ML estimates for real and hypothetical materials

compound & symmetry & functional & result \\
\hline
KEr(SO4)2 & P21/c & ML-r2SCANh & electronic permittivity 2.52 \\
Sr$_{2}$ScPO$_{6}$ & C2/m, monoclinic & ML-r2SCAN meta-GGA & electronic permittivity 3.83 \\
Li2Ac3(O2)4 & C2/c & ML-r2SCAN meta-GGA & electronic permittivity by r2SCAN 3.93 \\
Lu(OH)$_{2}$Br & P2$_{1}$/m, monoclinic & ML-HSE06 hybrid DFT & electronic permittivity 3.49 \\
CaGe$_{7}$N$_{10}$ & P-6, hexagonal & ML-r2SCAN meta-GGA & electronic permittivity 4.85 \\
Y7LuZn4Ir4O24 & P212121 & ML-PBEsol+U & electronic permittivity 7.08 \\
Ga$_{4}$SiSb$_{2}$Te & I-42m, tetragonal & ML-r2SCAN and r2SCAN+rVV10 & electronic permittivity 13.6 \\
NaHSO$_{4}$ & P2$_{1}$, monoclinic & ML-r2SCAN meta-GGA & electronic permittivity 2.18 \\